Task: estimate the ML-DFT-r2SCAN result for FrHO$_{7}$S$_{2}$ in P2$_{1}$/c.
Answer: hole eff. mass 24 mₑ

Q: What does ML-r²SCAN+rVV10 give for amidopyrine in Pna2$_{1}$?
A: The hole eff. mass is 9 mₑ.